# A fitted model's guesses for known or invented materials (not calculations)

We ran ML-r2SCAN on a lutetium electrode on alumina, interfacial oxygen 4.5 nm⁻² (remark: a learned potential made the glass; this method failed a lab check) and found that its effective gate work function φm,eff is 3.3 eV.
When a largely disordered Ti3Rh electrode on zirconia is calculated with ML-r2SCAN (remark: a learned potential made the glass; this method failed a lab check), the effective gate work function φm,eff is 3.6 eV.
We ran ML-r2SCAN on a crystalline yttrium electrode on zirconia (remark: a learned potential made the glass; this method failed a lab check) and found that its effective gate work function φm,eff is 3.5 eV.
We ran ML-r2SCAN on In3Ni on amorphous Al2O3 with 2 O/nm² between them (remark: a learned potential made the glass; this method failed a lab check) and found that its effective gate work function φm,eff is 4.5 eV.
When a Hf3Pt electrode on zirconia, interfacial oxygen 7 nm⁻² is calculated with ML-r2SCAN (remark: a learned potential made the glass; this method failed a lab check), the effective gate work function φm,eff is 3.6 eV.
When an IrPt electrode on zirconia, interfacial oxygen 7 nm⁻² is calculated with ML-r2SCAN (remark: a learned potential made the glass; this method failed a lab check), the effective gate work function φm,eff is 6.1 eV.
When a crystalline Zr3WC4 electrode on hafnium oxide, interfacial oxygen 7 nm⁻² is calculated with ML-r2SCAN (remark: a learned potential made the glass; this method failed a lab check), the effective gate work function φm,eff is 3.9 eV.
We ran ML-r2SCAN on a largely disordered Al3Lu electrode on hafnium oxide (remark: a learned potential made the glass; this method failed a lab check) and found that its effective gate work function φm,eff is 3.5 eV.
We ran ML-r2SCAN on crystalline Ir3Ru on amorphous HfO2 with 4.5 O/nm² between them (remark: a learned potential made the glass; this method failed a lab check) and found that its effective gate work function φm,eff is 5.6 eV.
When Y3Be on amorphous SiO2 is calculated with ML-r2SCAN (remark: a learned potential made the glass; this method failed a lab check), the effective gate work function φm,eff is 3.2 eV.
When an AuAg electrode on hafnium oxide is calculated with ML-r2SCAN (remark: a learned potential made the glass; this method failed a lab check), the effective gate work function φm,eff is 4.3 eV.
When a largely disordered LaNb electrode on hafnium silicate, interfacial oxygen 4.5 nm⁻² is calculated with ML-r2SCAN (remark: a learned potential made the glass; this method failed a lab check), the effective gate work function φm,eff is 3.6 eV.
We ran ML-r2SCAN on a MoNi electrode on silica (remark: a learned potential made the glass; this method failed a lab check) and found that its effective gate work function φm,eff is 4.3 eV.
When crystalline Cu3Ni on amorphous ZrO2 with 2 O/nm² between them is calculated with ML-r2SCAN (remark: a learned potential made the glass; this method failed a lab check), the effective gate work function φm,eff is 4.9 eV.
We ran ML-r2SCAN on a crystalline Ti3HfC4 electrode on zirconia, interfacial oxygen 7 nm⁻² (remark: a learned potential made the glass; this method failed a lab check) and found that its effective gate work function φm,eff is 3.7 eV.
When a Ti3Zr electrode on hafnium silicate is calculated with ML-r2SCAN (remark: a learned potential made the glass; this method failed a lab check), the effective gate work function φm,eff is 3.9 eV.